Machine-learning estimates, not calculations

Bi₂Al₄O₉(100) (Pbam)/AlGaAs₂(100) (P4̄m2) [zincblende (110)] by estimated r2SCAN+rVV10 => work of separation 1.28 J/m²